Estimates for ideal, clean interfaces

formula & theory & remark & result \\
\hline
orthorhombic ZrGe$_{2}$(010)/orthorhombic BaI$_{2}$(100) stack & ML-predicted r2SCAN+rVV10 & this method failed a lab check: work of separation & work per unit area to separate the interface into two free surfaces 0.45 J m⁻² \\
hexagonal Ti(0001)/C15 LuIr$_{2}$(100) stack & ML-predicted r2SCAN+rVV10 & - & work per unit area to separate the interface into two free surfaces 4.99 J m⁻² \\
monoclinic NbAs$_{2}$(001)/orthorhombic Nb$_{3}$B$_{4}$(001) stack & ML-predicted r2SCAN+rVV10 & - & work per unit area to separate the interface into two free surfaces 3.99 J m⁻² \\
AgMg(110) on top of Al-terminated Ti$_{2}$AlC(0001) & ML-predicted r2SCAN+rVV10 & this method has passed no lab check, and failed one on pairs that react & reversible work per unit area to separate the interface into two free surfaces 2.15 J m⁻² \\
Al$_{3}$Sc(111) on top of MoSi-terminated Mo$_{3}$Si(001) & ML-predicted r2SCAN+rVV10 & this method has passed no lab check, and failed one on pairs that react & reversible work per unit area to separate the interface into two free surfaces 3.16 J m⁻² \\
hexagonal HfB$_{2}$(0001)/hexagonal Nb$_{2}$GaC(0001) stack & ML-predicted r2SCAN+rVV10 & - & work per unit area to separate the interface into two free surfaces 7.83 J m⁻² \\
Pm-3n Nb3Ge(111) on P21/m Pt6Si5(001) & ML-predicted r2SCAN+rVV10 & - & work per unit area to separate the interface into two free surfaces 4.42 J m⁻² \\
cubic V$_{3}$Sb(110)/tetragonal Pt$_{3}$Ge(112) stack & ML-predicted r2SCAN+rVV10 & - & work per unit area to separate the interface into two free surfaces 5.68 J m⁻² \\
P4/mbm Ta3B2(100) on Fm-3m Ir2P(110) & ML-predicted r2SCAN+rVV10 & - & work per unit area to separate the interface into two free surfaces 4.87 J m⁻² \\
CaFe2O4-type SrIn$_{2}$O$_{4}$(001)/rhombohedral CdCl$_{2}$(0001) stack & ML-predicted r2SCAN+rVV10 & - & work per unit area to separate the interface into two free surfaces 0.4 J m⁻² \\
R-3m PdCoO2(01-15) on P41212 SiO2(001) & ML-predicted r2SCAN+rVV10 & this method failed a lab check: work of separation & work per unit area to separate the interface into two free surfaces 2.01 J m⁻² \\
orthorhombic W$_{2}$C(101)/monoclinic NbAs$_{2}$(001) stack & ML-predicted r2SCAN+rVV10 & - & work per unit area to separate the interface into two free surfaces 3.96 J m⁻² \\
Re(0001) on NaTaO3(010) (orthorhombic perovskite structure) & ML-predicted r2SCAN+rVV10 & this method failed a lab check: a work of adhesion's change between two substrates & reversible work per unit area to separate the interface into two free surfaces 0.73 J m⁻² \\
trigonal SnSe$_{2}$(0001)/tetragonal PbTiO$_{3}$(100) stack & ML-predicted r2SCAN+rVV10 & - & work per unit area to separate the interface into two free surfaces 0.4 J m⁻² \\
trigonal Ni$_{2}$In$_{3}$(0001)/Mn5Si3-type Y$_{5}$Si$_{3}$(0001) stack & ML-predicted r2SCAN+rVV10 & - & work per unit area to separate the interface into two free surfaces 2.22 J m⁻² \\
fcc Ni(111)/trigonal SrMg$_{2}$As$_{2}$(0001) stack & ML-predicted r2SCAN+rVV10 & this method failed a lab check: work of separation & work per unit area to separate the interface into two free surfaces 1.66 J m⁻² \\
tetragonal Nb$_{4}$O$_{5}$(100)/fcc Pt(111) stack & ML-predicted r2SCAN+rVV10 & - & work per unit area to separate the interface into two free surfaces 4.63 J m⁻² \\
hexagonal Ni$_{3}$N(0001)/orthorhombic Ni$_{2}$Ge(101) stack & ML-predicted r2SCAN+rVV10 & - & work per unit area to separate the interface into two free surfaces 3.9 J m⁻² \\
I4/mmm TaNi2(001) on P63/mmc Ti2GaC(0001) & ML-predicted r2SCAN+rVV10 & - & work per unit area to separate the interface into two free surfaces 4.94 J m⁻² \\
β-Mo$_{2}$N(100)/cubic MgAg(110) stack & ML-predicted r2SCAN+rVV10 & - & work per unit area to separate the interface into two free surfaces 2.26 J m⁻² \\
tetragonal Hf$_{3}$Ge$_{2}$(110)/M-LiTa$_{3}$O$_{8}$(110) stack & ML-predicted r2SCAN+rVV10 & this method failed a lab check: work of separation & work per unit area to separate the interface into two free surfaces 1.78 J m⁻² \\
Pnma NiGe(101) on Fm-3m CaF2(111) & ML-predicted r2SCAN+rVV10 & this method failed a lab check: work of separation & work per unit area to separate the interface into two free surfaces 0.34 J m⁻² \\
HgI2(001) with a K2PtCl6(100) overlayer & ML-predicted r2SCAN+rVV10 & - & work per unit area to separate the interface into two free surfaces 0.13 J m⁻² \\
fcc Ag(110)/hexagonal NbN(10-10) stack & ML-predicted r2SCAN+rVV10 & - & work per unit area to separate the interface into two free surfaces 1.61 J m⁻² \\